monoclinic PaVCl$_{6}$ (C2/m, #12) by ML-r2SCAN+U+rVV10 -> electron band mass 5.2 m_0
monoclinic Cs$_{2}$CdPuO$_{4}$ (P2/m, #10) by ML-r2SCAN -> hole effective mass m$_{p}$* 3.6 m_0
tetragonal ordered Hf$_{2.5}$Zr$_{0.5}$Ru$_{2}$ (P4/mmm, #123), neutral vacancy on the hafnium sublattice ($\mathrm{V_{Hf}}$), Hf-rich by ML-r2SCAN -> formation energy 3.19 eV
rhombohedral ordered PtGa$_{0.25}$Al$_{0.75}$ (R3, #146) by ML-r2SCAN -> K$_{0}$ 195 GPa
BaAu2(SO4)4 (C2/m) by ML-r2SCAN -> electron band mass 11.9 m_0
Sn3Re on amorphous HfO2 with 4.5 O/nm² between them by ML-r2SCAN (remark: a learned potential made the glass; this method failed a lab check) -> metal gate effective work function 4.59 eV
tetragonal Ti$_{4}$CrSi$_{3}$ (I4/mcm, #140) by ML-r2SCAN -> Drude plasma frequency 1.89 eV
MoNi4 on 4H-SiC(000-1) by ML-r2SCAN -> interfacial energy per unit area (γ$_{int}$) 1.22 J m-2
InSe monolayer supported on Os(10$\bar{1}$0) by ML-r2SCAN+rVV10 -> ideal work of separation (unrelaxed) 3.60 J m-2
orthorhombic Rb$_{2}$KRh$_{2}$I$_{9}$ (Pmm2, #25) by ML-r2SCAN -> E$_{f}$ -0.91 eV atom⁻¹
Mg(0001) (P6$_{3}$/mmc)/GeS(100) (Pnma) by ML-r2SCAN+rVV10 with HSE06 band edges (remark: this method failed a lab check) -> n-type Schottky barrier 0.68 eV
glassy selenium-sulfur (32 at.% Se and 68 at.% S) by ML-r2SCAN with HSE06's shift (remark: a learned potential made the glass; this method failed a lab check) -> predicted E$_{g}$ (Tauc) 2.07 eV